Sr2Ir2Cu [Immm, no. 71], (001) slab; ML-r2SCAN; surface energy 0.70 J/m2
Na2TbLuP4O14 [Pc], (100) surface; ML-r2SCAN+rVV10; surface energy 0.86 J/m2